Estimates, from a fitted model

For comparison, Pb0.97Sr0.03Zr0.52Ti0.48O3 has an ML-estimated E_g of 3.71 eV.
This thesis concerns Mg0.87Co0.13O, which has an ML-estimated band-gap energy of 4.1 eV.
CuTi1.7Sn0.3S4 [#227] has an ML-estimated fundamental band gap that is 0.03 eV.
The ML-estimated bandgap of Cs2Zr2Hg3S8 is generally given as 2.57 eV.